Estimates, from a fitted model

VMg2Sb2 (ML-estimated phonon thermal conductivity: 7.9 W/(m K))